Properties predicted by machine learning

Compound  Space group  Functional  Interband ε2 (0.75 eV)
BaIr2P2  P21/m  ML-DFT (r2SCAN)  27
Sc2MgIr  P4/mmm  ML-DFT (r2SCAN)  40
Y4RhAu  C2/c  ML-DFT (r2SCAN)  44
Lu4PdAl12  Im-3m  ML-DFT (r2SCAN)  61
IrZr6Sb2  P-62m  ML-DFT (r2SCAN)  39
Mg2YNb4Ge3  P-4m2  ML-DFT (r2SCAN)  35
Sr2Au5Co2  P4/mmm  ML-DFT (r2SCAN)  38
Zr2Pd3Cd  P4mm  ML-DFT (r2SCAN)  26